Estimates, from a fitted model

Columns: ML-estimated Young modulus [GPa]; ML-estimated volume per atom [Å³]; ML-estimated thermal conductivity κ [W/(cm K)]; ML-estimated linear thermal expansivity [ppm/K]; ML-estimated formation enthalpy [eV per atom]
Sr3Zr2Se7 [No. 136], 68 27 0.0085 13.5 -1.90
La0.7Ho2.3NbO7, 190 13.5 0.0089 9.2 -3.65
Pt0.6Rh0.4, 270 14.5 0.85 8.6 0.00
La0.3Ho2.7NbO7, 190 13.3 0.0091 9.2 -3.65
Ta0.33Hf0.0335Al0.335Fe0.3015, 250 14.7 0.056 8.9 -0.33
Ta2.2Mn0.8, 240 16.4 0.193 7.4 -0.07
Ta0.83V0.17C, 510 10.8 0.252 7.4 -0.69
Mn0.76Os0.24, 250 13.0 0.146 12.1 -0.08